Predictions of a model fitted to DFT for materials that may not exist (not simulated directly):

Pt5 Si1 Zn2 (Pbam, #55) by ML-r2SCAN => ε″ (interband, 0.5 eV) 38.7
Ba3Ca5 (Cmmm) by ML-r2SCAN => LSPR quality factor −ε′/ε″ (λ = 633 nm) 1.26
La12LuZr3Sc3Tc2 (Cm) by ML-r2SCAN => C66 20.0 GPa
Fe6 Rh1 Zr2 (P21/m, #11) by ML-r2SCAN => reflectivity at the bottom of the spectral dip 51.6 %
Ca1 Gd5 N8 Y2 (I4/mmm, #139) by ML-r2SCAN => magnetization 1.449 T
Lu3In5Se6S6 (Pbcm) by ML-r2SCAN + SOC => spin splitting ΔEVB 0.00 meV
Ag2 Hf1 S6 Sc2 (P-31m, #162) by ML-r2SCAN => predicted smallest direct gap 1.76 eV
Ca1 H4 N2 (P21/c, #14) by ML-r2SCAN + SOC => spin splitting ΔEVB 0.00 meV